compound; space group; case; method; remark; result
RbClF; I4/mmm, tetragonal; -; ML-DFT-HSE06; -; ε_∞ 2.43
AuPS4; P-1; interstitial Li, in the growth that favours it most; ML-r2SCAN+rVV10 with HSE06 band edges; further charges may be stable; midgap formation energy 0.59 eV
Ca2SnO4; Imma; As on Sn's site, in the growth that favours it most; ML-r2SCAN with HSE06 band edges; further charges may be stable; midgap formation energy 0.06 eV
CuEu2As (11-20); P6_3/mmc, hexagonal; -; ML-RPBE; -; energy of nitrogen adsorption with the revised Perdew–Burke–Ernzerhof (RPBE) functional -0.09 eV
W2NiO6; Immm, orthorhombic; -; ML-r2SCAN+U; -; estimated band gap 0.21 eV
CsNaICl; C2/m; -; ML-r2SCAN+rVV10; -; conduction-band effective mass 0.37 m₀
ZrW2(100)/Y2O3(110) interface; -; -; ML-r2SCAN+rVV10; this method failed a lab check; ideal work of separation (W_sep) 2.30 J/m²
AlRh3Sm3; Immm, orthorhombic; -; ML-DFT-r2SCAN; 4f levels left out; estimated band gap 0.00 eV
Rh4RuAuSc2Ge2; P4/mbm, tetragonal; -; ML-DFT-r2SCAN; -; plasma energy ħω_p 3.10 eV
melt-quenched amorphous Te0.61Sb0.24Ga0.15; -; -; ML-r2SCAN+rVV10; a learned potential made the glass; gravimetric density 5.63 g cm⁻³
MgSeTe (25% Te)/InAlAs (93.75% In) heterostructure grown on AlAs0.25Sb0.75(001); -; -; ML-HSE06 + spin-orbit coupling; this method failed a lab check; conduction-band edge of the second layer above that of the first layer -1.26 eV
Fe2Cr2LaAs12 (10-10); P6_3/m, hexagonal; -; ML-DFT-r2SCAN; -; r2SCAN-calculated chlorine adsorption energy ΔE_Cl -1.36 eV
FSbSi (1 0 0); C2/m, monoclinic; -; ML-DFT-r2SCAN; -; r2SCAN-calculated oxygen adsorption energy ΔE_O -0.01 eV
elemental silver; P6_3/mmc, hexagonal; dilute limit of Ba doping; ML-DFT-r2SCAN; -; enthalpy of solution from the pure element 0.87 eV
Nb(110)/valentinite-structured Sb2O3(100); -; -; ML-r2SCAN+rVV10; this method failed a lab check; separation work 1.10 J/m²
amorphous W69Ir14Fe17; -; -; ML-DFT-r2SCAN; "a learned potential made the glass; the modulus is about 15% above a fully relaxed glass's"; elastic modulus (E) 210 GPa